Compound, Symmetry, Theory, Plasma frequency [eV]
ScFe4Al8, I4/mmm, ML-r2SCAN meta-GGA, 3.87
Mg8Sc3Zn4Cu9O36, "Im-3, #204", ML-r2SCAN+U, 1.26
CaNb3O8, "Cm, #8", ML-r2SCAN meta-GGA, 1.28
Y3ErNi4, "P4/mmm, #123", ML-r2SCAN meta-GGA, 5.32